Surrogate-model predictions

At the ML-estimated r²SCAN+rVV10 level, the B2 TiRe(100)/B2 VTc(111) interface shows a separation work of 6.07 J/m².

According to ML-estimated r²SCAN+rVV10, the fcc Al(110)/hexagonal Sr(101̄0) interface has a separation work of 1.61 J/m².

At the ML-estimated r²SCAN+rVV10 level, the tetragonal HfO₂(101)/cubic Ca₃SnO(100) interface shows a separation work of 1.2 J/m².

At the ML-estimated r²SCAN+rVV10 level, the cubic Nb₃Pt(110)/hexagonal GaN(112̄0) interface (remark: this method failed a lab check: work of separation) shows a separation work of 3.1 J/m².

According to ML-estimated r²SCAN+rVV10, the hexagonal NdGa₂(101̄2)/tetragonal Sn(110) interface has a separation work of 1.89 J/m².

According to ML-estimated r²SCAN+rVV10, the orthorhombic PtGe₂(110)/cubic CaS(100) interface (remark: this method failed a lab check: work of separation) has a separation work of 0.54 J/m².

At the ML-estimated r²SCAN+rVV10 level, the hexagonal YCu₅(101̄0)/rhombohedral Ni₃C(112̄3) interface shows a separation work of 3.79 J/m².

At the ML-estimated r²SCAN+rVV10 level, Pmmn Cu3Sn(100) on Cmcm CaAg(111) shows a separation work of 1.81 J/m².

According to ML-estimated r²SCAN+rVV10, the rhombohedral LaCuO₃(011̄2)/cubic Ba₃SnO(100) interface has a separation work of 4.28 J/m².

At the ML-estimated r²SCAN+rVV10 level, the tetragonal Cu₂CdSiTe₄(103)/orthorhombic Rb₂PtS₂(011) interface shows a separation work of 0.54 J/m².

At the ML-estimated r²SCAN+rVV10 level, Pbca ZnSb(100) on Pnma Na2S5(011) shows a separation work of 0.23 J/m².

At the ML-estimated r²SCAN+rVV10 level, the rhombohedral Sb(0001)/C49 ZrSi₂(010) interface shows a separation work of 1.61 J/m².

According to ML-estimated r²SCAN+rVV10, the tetragonal Pb₂ZrTiO₆(110) [perovskite (100)]/tetragonal ThOS(001) interface has a separation work of 0.98 J/m².

According to ML-estimated r²SCAN+rVV10, the cubic TaN(100)/B2 VTc(110) interface has a separation work of 3.88 J/m².

According to ML-estimated r²SCAN+rVV10, Pm-3m PdCu3(110) on Fd-3m LuIr2(110) has a separation work of 4.39 J/m².

At the ML-estimated r²SCAN+rVV10 level, the α-Ga(111)/tetragonal Ti₅Te₄(100) interface shows a separation work of 0.8 J/m².

At the ML-estimated r²SCAN+rVV10 level, P63/mcm Hf5Ge3(10-10) on Fm-3m CaF2(110) (remark: this method failed a lab check: work of separation) shows a separation work of 1.33 J/m².

At the ML-estimated r²SCAN+rVV10 level, Im-3m Ta(110) on P63mc AlN(11-20) (remark: this method failed a lab check: work of separation) shows a separation work of 2.55 J/m².

According to ML-estimated r²SCAN+rVV10, the hexagonal MoC(112̄0)/L12 HfIr₃(111) interface has a separation work of 5.39 J/m².

According to ML-estimated r²SCAN+rVV10, the monoclinic Bi₂In₄S₉(001)/tetragonal Sr₂ZnN₂(001) interface has a separation work of 1.04 J/m².

According to ML-estimated r²SCAN+rVV10, the VB(111) (CrB type)/Zn(0001) interface (remark: this method has passed no lab check, and failed one on pairs that react) has an ideal work of separation (W_sep) of 2.5 J/m².

At the ML-estimated r²SCAN+rVV10 level, the cubic CaSe(100)/rhombohedral CuRhO₂(011̄2) interface shows a separation work of 1.14 J/m².

According to ML-estimated r²SCAN+rVV10, the rhombohedral CuAlO₂(011̄2)/γ-Li₃PO₄(101) interface has a separation work of 0.87 J/m².

At the ML-estimated r²SCAN+rVV10 level, Fm-3m Ir2P(100) on I4/mcm W2B(211) shows a separation work of 5.89 J/m².